Learned estimates of DFT results.

Q: What does ML-r²SCAN give for TiNbMoMn [F-43m]?
A: The plasma frequency is 5.17 eV.